Machine-learning estimates, not calculations

Crystal & System & Method & Binding energy for C_Hf(-4) + Sn_Hf(-2) → C_Hf–Sn_Hf(-6) [eV] \\
\hline
monoclinic HfO2 & C_Hf-Sn_Hf pair & ML-estimated HSE06 & -0.37 \\